Estimates for ideal, clean interfaces

Task: estimate the ML-estimated r2SCAN+rVV10 result for cubic silver chloride (100) covered by tetragonal Sr3Ti2O7 (001).
Answer: work of separation 1.05 J/m²

Task: estimate the ML-estimated r2SCAN+rVV10 result for calcium (001) in contact with dimolybdenum carbide (110) (ζ-Fe2N type) (remark: this method has passed no lab check, and failed one on pairs that react).
Answer: work of separation 2.46 J/m²

Task: estimate the ML-estimated r2SCAN+rVV10 result for orthorhombic CaNb2O4 (011) covered by orthorhombic thallium iodide (010).
Answer: work of separation 0.81 J/m²

Task: estimate the ML-estimated r2SCAN+rVV10 result for rhombohedral RbHoS2 (0001) covered by cubic cesium zirconium chloride (111).
Answer: work of separation 0.25 J/m²

Q: What does ML-estimated r2SCAN+rVV10 give for Pnnm Zr2Se(110) on Pm-3m HoTl(110)?
A: The work of separation is 2.29 J/m².

Q: What does ML-estimated r2SCAN+rVV10 give for monoclinic tantalum pentoxide (100) covered by trigonal SrMg2Sb2 (0001)?
A: The work of separation is 0.75 J/m².

Q: What does ML-estimated r2SCAN+rVV10 give for P63mc PbI2(0001) on F-43m AlAs(110)?
A: The work of separation is 0.2 J/m².

Q: What does ML-estimated r2SCAN+rVV10 give for rhombohedral RbTmS2 (0001) covered by hexagonal vanadium diboride (10-11) (remark: this method failed a lab check: work of separation)?
A: The work of separation is 0.39 J/m².

Q: What does ML-estimated r2SCAN+rVV10 give for cubic dysprosium oxide (110) covered by cubic LaNi2 (110) (remark: this method failed a lab check: work of separation)?
A: The work of separation is 1.97 J/m².

Task: estimate the ML-estimated r2SCAN+rVV10 result for cubic barium sulfide (100) covered by cubic CuAu3 (100) (remark: this method failed a lab check: work of separation).
Answer: work of separation 1.02 J/m²

Q: What does ML-estimated r2SCAN+rVV10 give for cubic NdCd (100) covered by hexagonal rhodium monotelluride (10-11)?
A: The work of separation is 3.4 J/m².

Task: estimate the ML-estimated r2SCAN+rVV10 result for cubic platinum (110) covered by hexagonal magnesium (0001).
Answer: work of separation 4.28 J/m²

Task: estimate the ML-estimated r2SCAN+rVV10 result for cubic rubidium hexachloroplatinate (110) covered by monoclinic niobium diantimonide (10-1) (remark: this method failed a lab check: work of separation).
Answer: work of separation 0.45 J/m²

Task: estimate the ML-estimated r2SCAN+rVV10 result for tetragonal iridium oxide (100) covered by orthorhombic Pd2B (101).
Answer: work of separation 2.33 J/m²

Q: What does ML-estimated r2SCAN+rVV10 give for rhombohedral strontium nitride iodide (10-14) covered by hexagonal cadmium sulfide (10-10)?
A: The work of separation is 0.67 J/m².

Task: estimate the ML-estimated r2SCAN+rVV10 result for I-4 Zr3Te(110) on P6/mmm SrPd5(10-10).
Answer: work of separation 5.07 J/m²